Ca$_{3}$WO$_{6}$(010) [P2$_{1}$/c]/CaZrO$_{3}$(100) [Pnma] / ML-r2SCAN+rVV10 (remark: this method failed a lab check) / W$_{sep}$: 2.8 J m⁻²